# A fitted model's guesses

ML-r2SCAN+rVV10 run on CuO2 (P4/nmm), (110) surface finished: surface energy = 0.46 J/m2